Rough figures, taken from calculations and perturbed at random

N on O's site next to interstitial Li in beta-Ga2O3 (C2/m) was studied in approximate HSE06, where its association energy (N(O)⁺¹ + Li(i)⁺¹ ⇌ (N(O)-Li(i))⁺², positive means attraction) equals 0.04 eV.
Within approximate HSE06, F on O's site next to Zr on Al's site in α-Al2O3 (R-3c) is found to have an association energy (F(O)⁻¹ + Zr(Al)⁰ ⇌ (F(O)-Zr(Al))⁻¹, positive means attraction) of 1.73 eV.
Within approximate HSE06, a Si dopant on a Ge site next to an O vacancy (Si(Ge)–V(O)) in hexagonal GeO2 is found to have an association energy (E_F at the CBM, positive means attraction) of -1.37 eV.
Within approximate HSE06, Si on Ga's site next to interstitial H in InGaZnO4 (P2/m) (an ordered alloy) is found to have an association energy (neutral pair from neutral constituents, positive means attraction) of -0.27 eV.